Estimated by a model fitted to DFT

estimated r²SCAN+rVV10 run on P63/m Nb3Se4(10-10) on P3121 GeO2(01-11) (remark: this method failed a lab check: work of separation) finished: work of separation (WoS) = 1.9 J/m2
estimated r²SCAN+rVV10 run on Pnma SrNbO3(010) on Pnma CoB(210) finished: work of separation (WoS) = 2.8 J/m2
estimated r²SCAN+rVV10 run on monoclinic niobium ditelluride (10-1)/tetragonal zirconium monosulfide (001) stack finished: work of separation (WoS) = 0.6 J/m2
estimated r²SCAN+rVV10 run on hexagonal LaZn5(0001)/rhombohedral GST124(0001) stack (remark: this method failed a lab check: work of separation) finished: work of separation (WoS) = 1.2 J/m2
estimated r²SCAN+rVV10 run on trigonal MgBe2N2(10-11)/tetragonal zinc tin phosphide (100) stack finished: work of separation (WoS) = 0.4 J/m2
estimated r²SCAN+rVV10 run on R-3m PdCoO2(01-12) on I4/mcm RbN3(100) (remark: this method failed a lab check: work of separation) finished: work of separation (WoS) = 0.8 J/m2
estimated r²SCAN+rVV10 run on trigonal SrMg2Bi2(10-11)/hexagonal beryllium oxide (11-20) stack finished: work of separation (WoS) = 0.5 J/m2
estimated r²SCAN+rVV10 run on Fm-3m SrO(100) on Fd-3m Ca2Ta2O7(100) finished: work of separation (WoS) = 1.2 J/m2
estimated r²SCAN+rVV10 run on tantalum nitride (10-10) [P-62m]/bcc lithium(110) stack finished: work of separation (WoS) = 3 J/m2
estimated r²SCAN+rVV10 run on orthorhombic BaPd(010)/tetragonal lithium hydroxide (001) stack (remark: this method failed a lab check: work of separation) finished: work of separation (WoS) = 0.6 J/m2
estimated r²SCAN+rVV10 run on cubic cobalt aluminide (100)/hexagonal yttrium diboride (10-10) stack finished: work of separation (WoS) = 6.5 J/m2
estimated r²SCAN+rVV10 run on cubic iron rhodium (110)/orthorhombic Cs2P3(111) stack (remark: this method failed a lab check: work of separation) finished: work of separation (WoS) = 1.1 J/m2